Surrogate-model predictions

ML-HSE06 run on CdTe (F-43m), Mo migration by the interstitial mechanism, zinc-blende, charge +2 finished: migration energy = 0.94 eV
surrogate HSE06 run on α-quartz SiO2, C on the O site paired with an extra, interstitial Li atom finished: complex binding energy for total charge 0 = 1.79 eV
ML-estimated HSE06 run on cuprite Cu2O, complex of Li replacing a Cu atom and interstitial Mn finished: binding energy (positive if they attract) (between neutral defects) = 0.25 eV
ML-estimated HSE06 run on zinc-blende SiGe (F-43m), F_Si-Fe_i pair, an ordered alloy finished: binding energy evaluated at the conduction band's bottom = 1.15 eV
ML-HSE06 run on fluorite CaF2, Bi atom at an interstitial site with charge +1 finished: migration energy = 1.17 eV
ML-estimated HSE06 run on rutile SnO2, As on Sn's site next to a vacancy of O finished: binding energy of the pair in charge state +1 = 1.23 eV
estimated HSE06 run on monoclinic HfO2 (P21/c), La on Hf's site next to interstitial O (remark: shallow levels aren't counted) finished: position of the 0/-1 level above the VBM = 1.26 eV
surrogate r2SCAN run on TiN (Fm-3m), P migration by the vacancy mechanism, rock-salt, on N's site, paired with a vacancy of N finished: energy barrier for diffusion (excluding formation) = 3.94 eV
ML-HSE06 run on monoclinic ZrO2, V_O vacancy beside a gallium atom occupying an oxygen site finished: binding energy (positive if they attract) (Ga_O(-1) + v_O(+1) → Ga_O–v_O(0)) = 1.83 eV
estimated HSE06 run on diamond cubic Si, Ba on Si's site next to interstitial Ni (remark: shallow levels aren't counted) finished: +1/0 thermodynamic level below the CBM = 0.71 eV
estimated HSE06 run on β-Si3N4, Ga at a site normally held by Si paired with the Ga-on-Si substitution at nearest-neighbour distance (remark: shallow levels aren't counted) finished: thermodynamic charge transition level (0/-1) from the valence band = 0.68 eV
estimated HSE06 run on HfSiO4 (I41/amd), Al substituting for Hf next to an In_Hf substitution (remark: shallow levels aren't counted) finished: thermodynamic charge transition level (-1/-2) from the valence band = 1.23 eV
ML-predicted HSE06 run on diamond-cubic Ge, S-on-Ge substitution with one P atom in place of a host Ge atom as its nearest neighbour finished: binding energy (positive if they attract) (between neutral defects) = 0.92 eV
ML-predicted r2SCAN run on Al2O3, diffusing Hf interstitials, q = 0, θ-phase finished: migration barrier = 1.31 eV
ML-estimated HSE06 run on cubic InP (F-43m), N in place of one P atom paired with an Y atom occupying an In site finished: association energy for N_P(0) + Y_In(0) → N_P–Y_In(0) = 0.39 eV
surrogate HSE06 run on BN (F-43m), F_N substitution next to substitutional rhenium on the boron sublattice (remark: shallow levels aren't counted) finished: transition level below conduction band (+1/0) = 2.33 eV
surrogate HSE06 run on Hf0.5Zr0.5O2 in hafnia's polar orthorhombic form, with Hf and Zr in alternate (001) planes, one B atom in place of a host Hf atom next to P at a site normally held by Zr (remark: shallow levels aren't counted) finished: 0/-2 level relative to the VBM = 4.44 eV
estimated r2SCAN run on zinc-blende GaP, N_int in charge state -1 finished: activation energy for migration = 1.45 eV
ML-HSE06 run on 2H-AlN, first-neighbour pair formed by substitutional N on the Al site and one Li atom in place of a host Al atom finished: binding energy for all-neutral constituents = 3.44 eV
ML-HSE06 run on cubic GaAs, Ga monovacancy with Sc on the Ga sublattice as its nearest neighbour finished: neutral-state association energy = 0.14 eV
ML-estimated HSE06 run on alpha-SnO (P4/nmm), first-neighbour pair formed by a single Cl interstitial and one Ga atom in place of a host Sn atom (remark: shallow levels aren't counted) finished: +1/0 ionization level above the VBM = 0.02 eV
ML-HSE06 run on 4H-SiC, nearest-neighbor pair of a Cl_C substitution and Cl on the C site (remark: shallow levels aren't counted) finished: +2/+1 charge-state transition energy above the VBM = 2.24 eV
ML-predicted HSE06 run on rhombohedral perovskite LaAlO3, nearest-neighbor pair of a missing oxygen atom and a Nb_Al substitution finished: Fermi-level-dependent binding energy at mid-gap = -0.49 eV
ML-predicted HSE06 run on cubic Y2O3 (Ia-3), nearest-neighbour pair of one Ca atom in place of a host Y atom and F at an interstitial site (remark: shallow levels aren't counted) finished: (-1/-2) level measured from the valence band maximum = 1.65 eV
ML-predicted HSE06 run on beta-Ga2O3 (C2/m), Na_Ga substitutional defect as a nearest neighbour of a single H interstitial finished: binding energy (positive if they attract) (Na_Ga(-2) + H_i(+1) → Na_Ga–H_i(-1)) = 1.4 eV
surrogate HSE06 run on zinc-blende AlAs (F-43m), nearest-neighbour pair of a single Al vacancy and the N_i defect finished: defect-pair binding energy for v_Al(-2) + N_i(-1) → v_Al–N_i(-3) = 0.23 eV
estimated HSE06 run on zinc-blende ZnSe, 1NN complex of substitutional Nb on the Zn site with a single Cl interstitial (remark: shallow levels aren't counted) finished: +2/+1 charge-state transition energy above the VBM = 0.2 eV
ML-estimated HSE06 run on sphalerite ZnTe, La_Zn substitution paired with an antimony atom occupying a zinc site (remark: shallow levels aren't counted) finished: +1/0 level below the conduction band minimum = 1.14 eV
surrogate HSE06 run on bixbyite In2O3 (Ia-3), Be_In substitution paired with a Fe atom occupying an In site finished: fixed-charge binding energy (q = -1) = 0.06 eV
surrogate HSE06 run on rock-salt MgO, mobile interstitial Bi in charge state -1 finished: migration barrier = 0.97 eV
surrogate HSE06 run on CuAu-I ordered InGaAs2 (P-4m2), Sc at a Ga site beside Ba at a Ga site, an ordered alloy finished: energy gain upon Ba_Ga(+1) + Sc_Ga(0) → Ba_Ga–Sc_Ga(+1) = 0.08 eV
estimated HSE06 run on wurtzite ZnO (P63mc), Ga on Zn's site next to Mg on Zn's site finished: binding energy (Fermi level at the conduction band's bottom) = -0.02 eV